formula, functional, remark, static dielectric constant
amorphous (B2O3)0.46(MgO)0.365(SiO2)0.175, ML-r²SCAN, a learned potential made the glass, 5.12
amorphous Ga36In29Al24Ni11 oxide, ML-r²SCAN, a learned potential made the glass, 12.2
amorphous (SrO)0.58(HfO2)0.42, ML-r²SCAN, a learned potential made the glass, 14.6
amorphous Zr49Ta28Si15Y8 oxide, ML-r²SCAN, a learned potential made the glass, 17.9
amorphous Sr0.67Nb0.33O1.11N0.26, ML-r²SCAN, a learned potential made the glass, 14.5
amorphous Hf38Ga19Fe13Ge30 (at.%), ML-r²SCAN, a learned potential made the glass, 18.2
amorphous Ge46Te28S26 (at.%), ML-r²SCAN, a learned potential made the glass, 23.2
amorphous Si73Al27 oxynitride with 47% N, ML-r²SCAN, a learned potential made the glass, 7.20
amorphous (HfO2)0.667(La2O3)0.111(TiO2)0.144(SiO2)0.078, ML-r²SCAN, a learned potential made the glass, 19.8
amorphous Zr0.42La0.35Hf0.23O1.11N0.48, ML-r²SCAN, a learned potential made the glass, 25.6
amorphous (Lu2O3)0.275(SrO)0.423(Al2O3)0.134(HfO2)0.169, ML-r²SCAN, a learned potential made the glass, 13.6
amorphous Si0.46Al0.3Ca0.24O0.64N0.64, ML-r²SCAN, a learned potential made the glass, 9.8
amorphous (SiO2)0.7(ZnO)0.16(ZrO2)0.14, ML-r²SCAN, a learned potential made the glass, 6.16
amorphous Nb50As50 oxide, ML-r²SCAN, a learned potential made the glass, 15.5
"amorphous Al2O3–P2O5–La2O3 (80 mol% Al2O3, 16 mol% P2O5, 4 mol% La2O3)", ML-r²SCAN, a learned potential made the glass, 8.0
amorphous Zn91Si9 oxide, ML-r²SCAN, a learned potential made the glass, 11.3
amorphous Si68H32 (2.191 g/cm3), ML-r²SCAN, a learned potential made the glass, 13.3
amorphous (Y2O3)0.537(SiO2)0.374(Al2O3)0.089, ML-r²SCAN, a learned potential made the glass, 14.0
"amorphous SiO2–HfO2 (64 mol% SiO2, 36 mol% HfO2)", ML-r²SCAN, a learned potential made the glass, 7.06
amorphous Ta56In20Ge17Si7 oxide, ML-r²SCAN, a learned potential made the glass, 14.2
amorphous Nb0.9Zr0.06Ga0.04O1.29N0.76, ML-r²SCAN, a learned potential made the glass, 30.0
amorphous (ZrO2)0.691(WO3)0.278(Ta2O5)0.031, ML-r²SCAN, a learned potential made the glass, 18.7
amorphous Ni87H13 at 2.272 g/cm³, ML-r²SCAN, a learned potential made the glass, 15.0
amorphous Hf29Ga18Y11Sb42 (at.%), ML-r²SCAN, a learned potential made the glass, 20.2